Within ML-r2SCAN meta-GGA, Pd₃Cu₄Ti₂ (space group Immm, No. 71) is found to have a visible light transmittance of a 10 nm film of 17.5 %.